compound	method	remark	CBO (second layer relative to the first layer) [eV]
LaScO3/NaNbO3, strained to AgNbO3 (001)	an ML model of a dielectric-dependent hybrid with spin–orbit coupling	this method failed a lab check	-2.98
Ba0.5Pb0.5Ti0.75Ge0.25O3/CaSnO3, strained to LaGaO3 (001)	an ML model of a dielectric-dependent hybrid with spin–orbit coupling	this method failed a lab check	0.93